Surrogate-model predictions

1. monoclinic HfO2 in P21/c, Nb on Hf's site next to Re on Hf's site: ML-HSE06 hybrid DFT binding energy (positive if they attract) (Nb_Hf(+1) + Re_Hf(+2) → Nb_Hf–Re_Hf(+3)) -0.32 eV
2. 3C-silicon carbide, substitutional Sr on the C site neighboring substitutional Ga on the C site: ML-HSE06 hybrid DFT binding energy (positive if they attract) (between neutral defects) 1.34 eV